lanthanum platinum germanide La3Pt2Ge3 (space group Cmcm, No. 63), (0 1 0) face / an ML model of the study of adsorption in HSE06+D4 (starting from r2SCAN's structures) / adsorption energy of C by HSE06+D4: 2.8 eV